# A fitted model's guesses for materials that may not exist (not simulated directly)

formula & theory & remark & Young's modulus (Y) [GPa] \\
\hline
amorphous Fe37Ni43P20 & ML-r2SCAN meta-GGA & a learned potential made the glass; the modulus is about 15% above a fully relaxed glass's & 131 \\
Bi53Ge11Se36 glass & ML-r2SCAN+rVV10 & a learned potential made the glass & 26 \\
amorphous 53.2In2O3·27WO3·14.3SiO2·5.6Ga2O3 & ML-r2SCAN+rVV10 & a learned potential made the glass & 89 \\
SiBHfOxNy glass (Si:B:Hf = 63:19:18, O:N = 80:20) & ML-r2SCAN+rVV10 & a learned potential made the glass & 87 \\
amorphous Ti59Se41 oxide & ML-r2SCAN+rVV10 & a learned potential made the glass & 67 \\
Zr0.89Si0.11O2 glass & ML-r2SCAN+rVV10 & a learned potential made the glass & 132 \\
Ba0.52Ga0.48O1.24 glass & ML-r2SCAN+rVV10 & a learned potential made the glass & 52 \\
Nb0.75Hf0.18Sn0.07O2.375 glass & ML-r2SCAN+rVV10 & a learned potential made the glass & 79 \\
Ga0.55Si0.45O1.725 glass & ML-r2SCAN+rVV10 & a learned potential made the glass & 74 \\
B40Fe57Nb3 glass & ML-r2SCAN meta-GGA & a learned potential made the glass; the modulus is about 15% above a fully relaxed glass's & 227 \\
Sb38Sr11Te51 glass & ML-r2SCAN+rVV10 & a learned potential made the glass & 22 \\
S53Se47 glass & ML-r2SCAN+rVV10 & a learned potential made the glass & 11 \\
As10Ge19Se41Te30 glass & ML-r2SCAN+rVV10 & a learned potential made the glass & 17 \\
Ge52Se23Te25 glass & ML-r2SCAN+rVV10 & a learned potential made the glass & 32 \\
amorphous Al65In35 oxide & ML-r2SCAN+rVV10 & a learned potential made the glass & 134 \\
amorphous Cr42In40Ga18 oxide & ML-r2SCAN+rVV10 & a learned potential made the glass & 78 \\
B0.57Si0.2Ge0.17P0.06O1.745 glass & ML-r2SCAN+rVV10 & a learned potential made the glass & 36 \\
Ge36S12Se24Te28 glass & ML-r2SCAN+rVV10 & a learned potential made the glass & 21 \\
amorphous Ca83N17 & ML-r2SCAN meta-GGA & a learned potential made the glass; the modulus is about 15% above a fully relaxed glass's & 23 \\
amorphous Al96La4 oxide & ML-r2SCAN+rVV10 & a learned potential made the glass & 153 \\
amorphous Te55Zn19Ga15Si11 oxide & ML-r2SCAN+rVV10 & a learned potential made the glass & 52 \\
Ge0.71Hf0.14Bi0.09Ti0.06O1.955 glass & ML-r2SCAN+rVV10 & a learned potential made the glass & 57 \\
amorphous Hf82N9In9 oxide & ML-r2SCAN+rVV10 & a learned potential made the glass & 145 \\
Y0.44Si0.34Al0.22O1.67 glass & ML-r2SCAN+rVV10 & a learned potential made the glass & 103 \\
amorphous 56Bi2O3·44La2O3 & ML-r2SCAN+rVV10 & a learned potential made the glass & 49 \\
As31Ga24P22Te23 glass & ML-r2SCAN+rVV10 & a learned potential made the glass & 40 \\
glassy As4In87Sb9 & ML-r2SCAN+rVV10 & a learned potential made the glass & 39 \\
amorphous Ni58Hf24B18 & ML-r2SCAN meta-GGA & a learned potential made the glass; the modulus is about 15% above a fully relaxed glass's & 137 \\
Si0.66Y0.17Zr0.17O1.915 glass & ML-r2SCAN+rVV10 & a learned potential made the glass & 79 \\
Ge13P10Te77 glass & ML-r2SCAN+rVV10 & a learned potential made the glass & 20 \\
Ge27Si12Te61 glass & ML-r2SCAN+rVV10 & a learned potential made the glass & 22 \\
Al0.38P0.33Hf0.29O1.975 glass & ML-r2SCAN+rVV10 & a learned potential made the glass & 95 \\